Surrogate-model predictions

* wurtzite GaN (space group P63mc), defect pair of Ca substituting for Ga and Zr substituting for Ga: estimated HSE06 (remark: shallow levels aren't counted) trap level E_t − E_v (+/0) 0.15 eV
* BeO (space group P63mc), Ru_i diffusion, wurtzite, +2 charge state: ML-predicted r2SCAN migration barrier 2.63 eV
* m-HfO2, defect pair of Be substituting for Hf and an interstitial Ni atom: ML-estimated HSE06 (remark: shallow levels aren't counted) trap level E_t − E_v (2+/+) 0.74 eV
* HfZrO4 (space group Pc), defect pair of an interstitial F atom and an interstitial Na atom, atomically ordered alloy: surrogate HSE06 (remark: shallow levels aren't counted) trap level E_t − E_v (0/2-) 5.4 eV
* AlN (space group P63mc), Ti_i diffusion, wurtzite, +4 charge state: surrogate HSE06 migration barrier 2.01 eV
* C (space group Fd-3m), Sr migration by the vacancy mechanism, diamond-cubic, on C's site, paired with a vacancy of C, charge +2: ML-r2SCAN migration barrier 8.43 eV
* cubic CeO2, defect pair of C substituting for Ce and Te substituting for O: ML-HSE06 (remark: shallow levels aren't counted) trap level E_t − E_v (4+/2+) 1.27 eV
* tungstenite (WS2) (space group P63/mmc), defect pair of Zr substituting for W and a W vacancy: surrogate HSE06 complex binding energy for (Zr_W–V_W)^0 from Zr_W^0 + V_W^0 (positive means attraction) 1.12 eV
* SiC (space group P63mc), Bi migration by the vacancy mechanism, 4H, on C's site, paired with a vacancy of C, charge -1: estimated HSE06 migration barrier 5.05 eV
* 2H-WSe2, defect pair of F substituting for Se and an interstitial N atom: ML-estimated HSE06 complex binding energy for (F_Se–N_i)^- from F_Se^0 + N_i^- (positive means attraction) 1.08 eV
* tetragonal SrTiO3 (space group I4/mcm), W on Ti's site next to interstitial Fe: ML-HSE06 (remark: shallow levels aren't counted) trap level E_t − E_v (2+/+) 3.16 eV
* BN (space group F-43m), interstitial Co next to interstitial Cu: ML-predicted HSE06 (remark: shallow levels aren't counted) trap level E_t − E_v (2+/+) 3.59 eV
* SiO2 (space group P3221), Fe_i diffusion, α-quartz, +3 charge state: ML-predicted r2SCAN migration barrier 0.25 eV
* beta-Ga2O3 (space group C2/m), Mn on Ga's site next to interstitial H: estimated HSE06 complex binding energy for E_F at the CBM (positive means attraction) 0.57 eV
* ZrO2 (space group P42/nmc), Hf_i diffusion, tetragonal, +4 charge state: ML-estimated r2SCAN migration barrier 2.6 eV
* BAs (space group F-43m), H_i diffusion, zinc-blende, -1 charge state: ML-estimated r2SCAN migration barrier 1 eV
* θ-Al2O3, defect pair of Ag substituting for Al and Ge substituting for Al: ML-predicted HSE06 (remark: shallow levels aren't counted) trap level E_t − E_v (0/-) 1.82 eV
* cubic Y2O3 (space group Ia-3), defect pair of Cd substituting for Y and Zr substituting for Y: estimated HSE06 (remark: shallow levels aren't counted) trap level E_t − E_v (2+/+) 0.51 eV
* GaAs (space group F-43m), diffusion of the Re_Ga-V_Ga complex, zinc-blende, -1 charge state: ML-predicted r2SCAN migration barrier 2.32 eV
* La2O3 (space group P-3m1), diffusion of the Cu_La-V_La complex, hexagonal, -5 charge state: estimated HSE06 migration barrier 1.26 eV
* ZnSe (space group F-43m), Sn_i diffusion, zinc-blende, neutral: surrogate r2SCAN migration barrier 0.67 eV
* α-quartz GeO2, defect pair of Si substituting for Ge and an interstitial K atom: ML-predicted HSE06 (remark: shallow levels aren't counted) trap level E_t − E_v (+/-) 4.69 eV
* sinoite (Si2N2O), defect pair of Y substituting for Si and an interstitial F atom: ML-predicted HSE06 complex binding energy for neutral defects (positive means attraction) 1.69 eV
* ZrSiO4 (space group I41/amd), Lu migration by the interstitial mechanism, zircon-type, charge +3: ML-estimated HSE06 migration barrier 0.97 eV
* Si-I, defect pair of a N substitutional and an interstitial Li atom: ML-estimated HSE06 complex binding energy for neutral defects (positive means attraction) 1.45 eV
* zinc-blende SiGe, defect pair of Sn substituting for Ge and an interstitial C atom, atomically ordered alloy: ML-estimated HSE06 complex binding energy for (Sn_Ge–C_i)^- from Sn_Ge^0 + C_i^- (positive means attraction) 0.21 eV
* cassiterite (SnO2), defect pair of F substituting for O and Re substituting for Sn: surrogate HSE06 complex binding energy for E_F at the VBM (positive means attraction) -1.17 eV
* wurtzite ZnO (space group P63mc), interstitial N next to interstitial Na: ML-HSE06 complex binding energy for (N_i–Na_i)^0 from N_i^- + Na_i^+ (positive means attraction) 1.02 eV
* InGaZnO4 (space group P2/m), defect pair of N substituting for O and Ta substituting for Zn, atomically ordered alloy: ML-HSE06 (remark: shallow levels aren't counted) trap level E_t − E_v (7+/2+) 0.39 eV
* β-Si3N4 (space group P63/m), Ca on Si's site next to interstitial N: estimated HSE06 (remark: shallow levels aren't counted) trap level E_t − E_v (-/2-) 3.17 eV
* rutile TiO2, defect pair of Sn substituting for Ti and W substituting for Ti: surrogate HSE06 complex binding energy for neutral defects (positive means attraction) -0.04 eV
* ZrN (space group Fm-3m), diffusion of the Li_N-V_N complex, rock-salt: ML-r2SCAN migration barrier 3.19 eV